| Crystal | Space group | System | Method | Activation energy for migration [eV] |
|---|---|---|---|---|
| TaAu7 | Fm-3m | Au vacancy diffusion, path: the easiest | ML-r2SCAN on a learned potential's paths | 0.49 |